A fitted model's guesses for possibly hypothetical materials (not calculations).

According to ML-r2SCAN meta-GGA, the (111) surface of Cu4HgZnSi2S8 (P-1) has an ionization energy of 5.2 eV.
At the ML-r2SCAN meta-GGA level, the (100) surface of AgZn7In16O32 (P-43m) shows an ionization energy of 5.5 eV.
According to ML-r2SCAN+rVV10, the (110) surface of BaYAgSe3 (Cmcm) has an ionization energy of 4.8 eV.
At the ML-r2SCAN+D4 level, the (100) face of monoclinic O5 S1 U1 (C2/c, #15) shows an ionization energy of 5.9 eV.
According to ML-r2SCAN+rVV10, the (110) face of monoclinic Cs3 K1 Mg4 Se12 Y4 (P2₁, #4) has an ionization energy of 4.7 eV.
At the ML-r2SCAN meta-GGA level, the (10-16) face of trigonal Cs2 Fe2 O7 Sb2 (P-3m1, #164) shows an ionization energy of 4.1 eV.
At the ML-r2SCAN meta-GGA level, the (001) surface of TiSi2O6 (C2) shows an ionization energy of 8.6 eV.
At the ML-r2SCAN meta-GGA level, the (210) face of monoclinic As2 Ga2 S1 (P2/m, #10) shows an ionization energy of 5.3 eV.
According to ML-r2SCAN+rVV10, the (010) face of triclinic Ba(C₆H₄O₂Sb)(SbO₃) (P-1, #2) has an ionization energy of 5.6 eV.
According to ML-r2SCAN+rVV10, the (01-12) face of rhombohedral Po3 S3 (R-3, #148) has an ionization energy of 4.9 eV.
At the ML-r2SCAN meta-GGA level, the (301) surface of Rb3AsSe4 (Pnma) shows an ionization energy of 4.3 eV.
According to ML-r2SCAN meta-GGA, the (401) face of monoclinic Ca1 Cd3 O4 (C2/m, #12) has an ionization energy of 4.7 eV.
According to ML-r2SCAN meta-GGA, the (111) face of cubic Hf1 Mg6 O8 (P4₃32, #212) has an ionization energy of 5.0 eV.
According to ML-r2SCAN meta-GGA, the (130) face of orthorhombic Gd1 O3 Rh1 (Cmcm, #63) has an ionization energy of 3.9 eV.
According to ML-r2SCAN meta-GGA, the (11-20) surface of Pd2ZrO6 (P-31m) has an ionization energy of 6.6 eV.
According to ML-r2SCAN meta-GGA, the (01-11) surface of LiCuGa2O4 (P-3m1) has an ionization energy of 4.4 eV.
According to ML-r2SCAN+rVV10, the (11-20) face of trigonal Be4 Cd1 S5 (P3m1, #156) has an ionization energy of 6.0 eV.
According to ML-r2SCAN+U, the (110) surface of Cu2Al2O5 (Pna21) has an ionization energy of 5.7 eV.
According to ML-r2SCAN+rVV10, the (010) face of monoclinic Ce1 Cs2 S6 Y2 (C2/m, #12) has an ionization energy of 4.7 eV.
According to ML-r2SCAN meta-GGA, the (2-1-13) surface of Be3V2O8 (R3) has an ionization energy of 7.9 eV.
According to ML-r2SCAN meta-GGA, the (100) face of cubic Bi1 Rh1 S1 (P2₁3, #198) has an ionization energy of 4.7 eV.
At the ML-r2SCAN+rVV10 level, the (310) face of monoclinic As2 Ba4 Pb2 Te8 W1 (C2/m, #12) shows an ionization energy of 4.4 eV.
According to ML-r2SCAN meta-GGA, the (110) face of tetragonal Al1 Li1 S4 Sn1 (I-4, #82) has an ionization energy of 6.5 eV.
According to ML-r2SCAN+rVV10, the (001) face of monoclinic Ba2 S5 Sn1 (P2₁/c, #14) has an ionization energy of 4.9 eV.